Machine-learning estimates for materials that may not exist (not first-principles results):

## Ra4MgCr4Ni3F28 [I222]
ML-r²SCAN+U and HSE06 results
clamped-ion dielectric permittivity ε(∞): 2.35

## Ag2Hg(CO3)2 [R-3]
ML-r2SCAN results
clamped-ion dielectric permittivity ε(∞): 4.09

## Sr3SbBTe3 [P63/mmc]
ML-r2SCAN results
ε_elec from r2SCAN: 6.67

## Eu7Cl2F12 [Cm]
ML-r2SCAN results
ε_elec from r2SCAN: 3.21

## Ag24NbSb7S32 [No. 8]
ML-r²SCANh results
clamped-ion dielectric permittivity ε(∞): 6.54

## Be2NOF5 [No. 19]
ML-r2SCAN results
ε_elec from r2SCAN: 1.95

## Na2NiO2 [No. 71]
ML-HSE06 results
clamped-ion dielectric permittivity ε(∞): 3.40

## NaHf2(PO4)3 [No. 5]
ML-HSE06 results
clamped-ion dielectric permittivity ε(∞): 2.71

## TiOCl [Pmmn]
ML-HSE06 results
clamped-ion dielectric permittivity ε(∞): 3.76

## Ba2Ga2Se5 [No. 61]
ML-r2SCAN results
clamped-ion dielectric permittivity ε(∞): 5.79

## CsBiMgS3 [No. 63]
ML-r2SCAN results
ε_elec from r2SCAN: 5.73

## InGaSb2 [R3m]
ML-HSE06+D3 results
clamped-ion dielectric permittivity ε(∞): 14.1